ML-r2SCAN with HSE06 band edges gives AlSb(001) covered by La5Si3 (remark: this method failed a lab check) an n-SBH of 0.55 eV.
ML-r2SCAN with HSE06 band edges predicts that Pt3Si on AlP(001) (remark: this method failed a lab check) has an n-SBH of 0.83 eV.
ML-r2SCAN with HSE06 band edges gives Ta3Au on β-Ga2O3(001) (remark: this method failed a lab check) an n-SBH of -0.03 eV.
ML-r2SCAN with HSE06 band edges gives ZnO(10-10) covered by V3Rh (remark: this method failed a lab check) an n-SBH of -0.15 eV.
ML-r2SCAN with HSE06 band edges gives TiTe on Ga2AsP(110) (remark: this method failed a lab check) an n-SBH of 1.01 eV.
ML-r2SCAN with HSE06 band edges gives O-terminated diamond(001) covered by Hf2Si (remark: this method failed a lab check) an n-SBH of 2.88 eV.
ML-r2SCAN with HSE06 band edges gives ZrAs on Si(110) (remark: this method failed a lab check) an n-SBH of 0.36 eV.
ML-r2SCAN with HSE06 band edges predicts that Ni3Sb on GaN(000-1) (remark: this method failed a lab check) has an n-SBH of 1.60 eV.
ML-r2SCAN with HSE06 band edges predicts that TiPt3 on Si(111), with segregated Ge (remark: this method failed a lab check) has an n-SBH of 0.67 eV.
ML-r2SCAN with HSE06 band edges gives AlN(0001) covered by NbSn2 (remark: this method failed a lab check) an n-SBH of 1.85 eV.
ML-r2SCAN with HSE06 band edges gives AlGaAs2(110) covered by V2C (remark: this method failed a lab check) an n-SBH of 0.70 eV.
ML-r2SCAN with HSE06 band edges gives GaN(10-10) covered by WRh3 (remark: this method failed a lab check) an n-SBH of 1.29 eV.
ML-r2SCAN with HSE06 band edges predicts that CdS(0001) covered by Sc3FeC4 (remark: this method failed a lab check) has an n-SBH of -0.28 eV.
ML-r2SCAN with HSE06 band edges gives AlGaSb2(110) covered by Ta3Sb (remark: this method failed a lab check) an n-SBH of 0.50 eV.
ML-r2SCAN with HSE06 band edges gives AlN(0001) covered by TiZn2 (remark: this method failed a lab check) an n-SBH of 2.53 eV.
ML-r2SCAN with HSE06 band edges gives InP(001) covered by MoNi4 (remark: this method failed a lab check) an n-SBH of 0.38 eV.
ML-r2SCAN with HSE06 band edges predicts that ZrBi on CdZnTe2(001) (remark: this method failed a lab check) has an n-SBH of 0.52 eV.
ML-r2SCAN with HSE06 band edges gives BeCu on ZnO(000-1) (remark: this method failed a lab check) an n-SBH of 0.16 eV.
ML-r2SCAN with HSE06 band edges predicts that Ag on 3C-SiC(001) (remark: this method failed a lab check) has an n-SBH of 0.50 eV.
ML-r2SCAN with HSE06 band edges predicts that β-Ga2O3(010) covered by Pt2Ga3 (remark: this method failed a lab check) has an n-SBH of 0.79 eV.
ML-r2SCAN with HSE06 band edges predicts that PdGa5 on 6H-SiC(000-1) (remark: this method failed a lab check) has an n-SBH of 2.30 eV.
ML-r2SCAN with HSE06 band edges gives diamond(001) covered by TaPd3 (remark: this method failed a lab check) an n-SBH of 4.20 eV.
ML-r2SCAN with HSE06 band edges gives AlGaN2(0001) covered by Zr2Pd (remark: this method failed a lab check) an n-SBH of 1.28 eV.
ML-r2SCAN with HSE06 band edges predicts that β-Ga2O3(100) covered by Ca2In (remark: this method failed a lab check) has an n-SBH of 0.14 eV.